Surrogate-model predictions

compound  space group  system  theory  remark  result
monoclinic ZrO2  P21/c  I on O's site next to K on Zr's site  estimated HSE06  shallow levels aren't counted  transition level ε(−4/−2) measured from the VBM 5.16 eV
LaAlO3  R-3c  Mn migration by the interstitial mechanism, rhombohedral, charge 0  ML-HSE06  -  migration barrier 0.95 eV
HfSiO4  I41/amd  Sc on Hf's site next to interstitial H  ML-estimated HSE06  -  complex binding energy (Sc(Hf)^-1 + H(i)^+1 -> (Sc(Hf)-H(i))^0, positive means attraction) 0.69 eV
2H-WS2  -  (V(W) + Zr(W)) complex  estimated HSE06  -  complex binding energy (neutral pair from neutral constituents, positive means attraction) 1.12 eV
GaN  -  (O(N) + Cl(N)) complex  ML-HSE06  -  complex binding energy (Cl(N)^+2 + O(N)^+1 -> (Cl(N)-O(N))^+3, positive means attraction) -0.82 eV
alpha-Al2O3  R-3c  (Y(Al) + K(Al)) complex  ML-HSE06  shallow levels aren't counted  transition level ε(−2/−1) measured from the VBM 2.04 eV
cuprite (Cu2O)  -  (V(O) + Ge(Cu)) complex  surrogate HSE06  shallow levels aren't counted  transition level ε(0/+1) measured from the VBM 1.38 eV
zinc-blende SiGe  F-43m  Se on Si's site next to interstitial H, an ordered alloy  ML-predicted HSE06  -  complex binding energy (neutral pair from neutral constituents, positive means attraction) 1.29 eV
ordered Hf0.5Zr0.5O2  Pc  (Y(Zr) + Ge(Zr)) complex, ordered alloy structure  surrogate HSE06  shallow levels aren't counted  transition level ε(−1/0) measured down from the CBM 4.7 eV
h-BN  P63/mmc  (Be(i) + Na(B)) complex  surrogate HSE06  -  complex binding energy (Na(B)^-2 + Be(i)^0 -> (Na(B)-Be(i))^-2, positive means attraction) 1.88 eV
4H-SiC  P63mc  (V(C) + P(C)) complex  estimated HSE06  -  complex binding energy (neutral pair from neutral constituents, positive means attraction) 1.81 eV
AlN  -  (Zn(Al) + C(N)) complex  ML-predicted HSE06  shallow levels aren't counted  transition level ε(+2/+3) measured from the VBM 0.95 eV
InP  F-43m  Cr migration by the interstitial mechanism, zinc-blende, charge +2  surrogate r2SCAN  -  migration barrier 0.97 eV
monoclinic HfO2  P21/c  interstitial Cu next to interstitial Cu  estimated HSE06  shallow levels aren't counted  transition level ε(+3/+4) measured down from the CBM 3.84 eV
SnO2  P42/mnm  diffusion of interstitial K, rutile, q=+1  ML-r2SCAN  -  migration barrier 0.38 eV
CaF2  Fm-3m  In on Ca's site next to Sn on Ca's site  estimated HSE06  -  complex binding energy (neutral pair from neutral constituents, positive means attraction) 0.4 eV
zircon-type ZrSiO4  -  (W(Si) + Cl(O)) complex  ML-predicted HSE06  -  complex binding energy (neutral pair from neutral constituents, positive means attraction) 1.27 eV
GaAs  -  Ga-vacancy-assisted migration of Ga-site Sr, q=-4  ML-r2SCAN  -  migration barrier 2.38 eV
GeO2  P42/mnm  Ge-vacancy-assisted migration of Ge-site In, rutile, q=-5  surrogate r2SCAN  -  migration barrier 2.53 eV
Si3N4  P63/m  diffusion of interstitial Zn, β-phase, q=0  ML-estimated HSE06  -  migration barrier 0.15 eV
cubic diamond (C)  -  (Sb(C) + O(C)) complex  estimated HSE06  shallow levels aren't counted  transition level ε(+1/+2) measured from the VBM 0.22 eV
alpha-quartz SiO2  -  (Na(Si) + C(O)) complex  estimated HSE06  -  complex binding energy (C(O)^+2 + Na(Si)^0 -> (C(O)-Na(Si))^+2, positive means attraction) 9.12 eV
Si  -  (Cl(i) + Pd(Si)) complex  ML-HSE06  -  complex binding energy (Pd(Si)^-1 + Cl(i)^+1 -> (Pd(Si)-Cl(i))^0, positive means attraction) 1.25 eV
BeO  P63mc  As migration by the interstitial mechanism, wurtzite, charge +3  ML-predicted r2SCAN  -  migration barrier 1.97 eV
β-Ga2O3  C2/m  W on Ga's site next to interstitial Cl  surrogate HSE06  shallow levels aren't counted  transition level ε(+3/+4) measured down from the CBM 2.87 eV
2H-MoS2  P63/mmc  Al on Mo's site next to N on S's site  ML-predicted HSE06  shallow levels aren't counted  transition level ε(−1/0) measured from the VBM 0.15 eV
tetragonal TiSrO3  I4/mcm  (N(i) + As(O)) complex  estimated HSE06  shallow levels aren't counted  transition level ε(+7/+8) measured from the VBM 0.69 eV
anatase TiO2  I41/amd  (K(i) + H(i)) complex  ML-estimated HSE06  -  complex binding energy (neutral pair from neutral constituents, positive means attraction) -0.04 eV
diamond-cubic Ge  Fd-3m  S on Ge's site next to Te on Ge's site  ML-estimated HSE06  -  complex binding energy (Fermi energy at mid-gap, positive means attraction) 1.39 eV
ZnSe  -  Se-vacancy-assisted migration of Se-site Br, q=+1  ML-r2SCAN  -  migration barrier 2.21 eV
ZnS  F-43m  Ni migration by the interstitial mechanism, zinc-blende, charge +2  estimated HSE06  -  migration barrier 0.75 eV
Si2N2O  Cmc21  diffusion of interstitial Ta, orthorhombic, q=+1  ML-estimated r2SCAN  -  migration barrier 0.93 eV